# Properties predicted by machine learning for materials that may not exist (not calculations)

Task: estimate the ML-HSE06 with spin–orbit coupling result for the InxGa1−xAs (x = 0.125)/In0.5Al0.5As0.0625P0.9375 interface grown on In0.125Ga0.875As(001) (remark: this method failed a lab check).
Answer: electron barrier from the first layer into the second 0.37 eV

Q: What does ML-HSE06 with spin–orbit coupling give for In0.125Ga0.875P/In0.125Al0.0625Ga0.8125As0.75P0.25 on GaAs(001) (remark: this method failed a lab check)?
A: The electron barrier from the first layer into the second is -0.09 eV.

Q: What does ML-HSE06 with spin–orbit coupling give for Al0.375Ga0.625As/In0.375Al0.625P on Ge(001) (remark: this method failed a lab check)?
A: The electron barrier from the first layer into the second is -0.28 eV.

Q: What does ML-HSE06 with spin–orbit coupling give for the Al0.125Ga0.875As0.8125P0.1875/GaAs1−xPx (x = 0.6875) interface grown on GaAs(001) (remark: this method failed a lab check)?
A: The electron barrier from the first layer into the second is 0.00 eV.

Task: estimate the ML-HSE06 with spin–orbit coupling result for the In0.9375Al0.0625As0.875Sb0.125/InP interface grown on GaSb(001) (remark: this method failed a lab check).
Answer: electron barrier from the first layer into the second 0.38 eV

Task: estimate the ML-HSE06 with spin–orbit coupling result for the In0.125Ga0.875P0.9375Sb0.0625/InxGa1−xP (x = 0.875) interface grown on GaAs(001) (remark: this method failed a lab check).
Answer: electron barrier from the first layer into the second -0.32 eV

Task: estimate the ML-HSE06 with spin–orbit coupling result for the InxGa1−xAs (x = 0.75)/AlxGa1−xSb (x = 0.1875) interface grown on In0.25Ga0.75As(001) (remark: this method failed a lab check).
Answer: electron barrier from the first layer into the second 0.86 eV

Q: What does ML-HSE06 with spin–orbit coupling give for the AlxGa1−xAs (x = 0.5)/InP interface grown on Ge(001) (remark: this method failed a lab check)?
A: The electron barrier from the first layer into the second is -0.52 eV.

Task: estimate the ML-HSE06 with spin–orbit coupling result for the In0.1875Al0.1875Ga0.625As0.5Sb0.5/InxAl1−xAs (x = 0.5) interface grown on GaAs(001) (remark: this method failed a lab check).
Answer: electron barrier from the first layer into the second -0.07 eV

Q: What does ML-HSE06 with spin–orbit coupling give for the GaAs/AlxIn1−xAs (x = 0.9375) interface grown on InP(001) (remark: this method failed a lab check)?
A: The electron barrier from the first layer into the second is 0.42 eV.

Task: estimate the ML-HSE06 with spin–orbit coupling result for the Al0.375Ga0.625As0.75P0.25/GaAs1−xPx (x = 0.125) interface grown on GaAs(001) (remark: this method failed a lab check).
Answer: electron barrier from the first layer into the second -0.23 eV

Task: estimate the ML-HSE06 with spin–orbit coupling result for the ZnxCd1−xSe (x = 0.6875)/AlAs0.6875P0.1875Sb0.125 interface grown on GaAs(001) (remark: this method failed a lab check).
Answer: electron barrier from the first layer into the second 0.35 eV